Estimated by a model fitted to DFT

Within estimated r2SCAN+rVV10, a tetragonal yttrium disilicide (001)/tetragonal copper indium telluride (001) stack (remark: this method failed a lab check: work of separation) is found to have an interface separation energy of 1.19 J/m2. an orthorhombic zirconia(110)/trigonal barium antimonate (10-12) stack was studied in estimated r2SCAN+rVV10, where its interface separation energy equals 2.19 J/m2. Pnma Nb2C(100) on I41md TaAs(103) was studied in estimated r2SCAN+rVV10, where its interface separation energy equals 2.89 J/m2. an orthorhombic bismuth indate (010)/tetragonal lead titanate (100) stack was studied in estimated r2SCAN+rVV10, where its interface separation energy equals 1.55 J/m2. Within estimated r2SCAN+rVV10, Fd-3m MgCu2(111) on Cmcm TaB(001) is found to have an interface separation energy of 3.86 J/m2. Within estimated r2SCAN+rVV10, Fd-3m C(110) on I4/mmm Sr4As2O(001) is found to have an interface separation energy of 1.21 J/m2. P63mc CdBr2(0001) on R-3m Ba2NF(01-12) was studied in estimated r2SCAN+rVV10, where its interface separation energy equals 0.39 J/m2. Fm-3m Ir2P(100) on Pm-3m VIr3(111) was studied in estimated r2SCAN+rVV10, where its interface separation energy equals 5.38 J/m2. Within estimated r2SCAN+rVV10, P63/mmc Dy(0001) on Fm-3m PbSe(100) (remark: this method failed a lab check: work of separation) is found to have an interface separation energy of 1.89 J/m2. Within estimated r2SCAN+rVV10, Pm-3m LaPb3(100) on P4/mbm Mo3B2(100) is found to have an interface separation energy of 2.49 J/m2. beryllium(0001) bonded to zircon-structured zirconium silicate (100) was studied in estimated r2SCAN+rVV10 (remark: this method failed a lab check: a work of adhesion's change between two substrates), where its work of interfacial separation per unit area equals 0.82 J/m2. a cubic ScNiBi(100)/cubic barium zirconate (100) stack was studied in estimated r2SCAN+rVV10, where its interface separation energy equals 1.62 J/m2. Within estimated r2SCAN+rVV10, a cubic gallium phosphide (110)/orthorhombic iron diarsenide (010) stack is found to have an interface separation energy of 1.6 J/m2. Within estimated r2SCAN+rVV10, a tetragonal Ba2ZrO4(001)/orthorhombic dicesium trisulfide (110) stack is found to have an interface separation energy of 0.24 J/m2. Within estimated r2SCAN+rVV10, a tetragonal InGaAs2(001) [zincblende (100)]/cubic cadmium sulfide (100) stack is found to have an interface separation energy of 1.74 J/m2. an orthorhombic antimony trisulfide (100)/cubic barium oxide (100) stack was studied in estimated r2SCAN+rVV10, where its interface separation energy equals 0.37 J/m2. a hexagonal LaGa2(10-11)/tetragonal NbRu(111) stack was studied in estimated r2SCAN+rVV10, where its interface separation energy equals 3.38 J/m2. Im-3m Nb(100) on Pbam Pb3O4(100) was studied in estimated r2SCAN+rVV10 (remark: this method failed a lab check: work of separation), where its interface separation energy equals 3.97 J/m2. an orthorhombic Y3Ge5(011)/cubic rubidium hydride (110) stack was studied in estimated r2SCAN+rVV10 (remark: this method failed a lab check: work of separation), where its interface separation energy equals 0.89 J/m2. Within estimated r2SCAN+rVV10, a tetragonal Ta3B2(100)/cubic MgAu(110) stack is found to have an interface separation energy of 2.74 J/m2. Within estimated r2SCAN+rVV10, R-3m Sr2NBr(10-14) on I-42m Cu2HgSiTe4(110) is found to have an interface separation energy of 0.83 J/m2. a tetragonal tin(IV) fluoride (001)/rhombohedral silver indium oxide (01-12) stack was studied in estimated r2SCAN+rVV10, where its interface separation energy equals 0.38 J/m2. I4/mmm HfH2(101) on I4/mcm CuAl2(211) was studied in estimated r2SCAN+rVV10, where its interface separation energy equals 2.18 J/m2. a cubic indium phosphide (110)/cubic germanium(110) stack was studied in estimated r2SCAN+rVV10, where its interface separation energy equals 2.11 J/m2.